# Estimates from a network trained on simulations for materials that may not exist

According to ML-r²SCAN, Cs4Sr3F10 [I4/mmm] has a ΘD of 236 K. At the ML-r2SCAN+rVV10 level, tetragonal AlInAs2 (100) [zincblende (110)] on top of α-B6O (0001) shows a shortest film–substrate distance of 2.0 angstrom. According to ML-r²SCAN, FeZn4Se5 [P3m1] has a F_vib(200 K) of 1 meV atom⁻¹. At the ML-r2SCAN+rVV10 level, Cs2K2HgSb2 [R-3m] (at 300 K) shows a 4ph percentage of the scattering rate of heat-carrying modes of 14.